Estimates for ideal, clean interfaces

P-62m TaN(10-10) on Pnma IrSi(101) by ML-predicted r2SCAN+rVV10 -> work of separation 3.76 J/m²
hexagonal SrPd5 (0001)/tetragonal CuGaS2 (103) interface by ML-predicted r2SCAN+rVV10 (remark: this method failed a lab check: work of separation) -> work of separation 2.04 J/m²
orthorhombic Nb5B6 (010)/tetragonal IrO2 (100) interface by ML-predicted r2SCAN+rVV10 -> work of separation 5.35 J/m²
cubic NbC (100)/tetragonal PtS (101) interface by ML-predicted r2SCAN+rVV10 (remark: this method failed a lab check: work of separation) -> work of separation 1.45 J/m²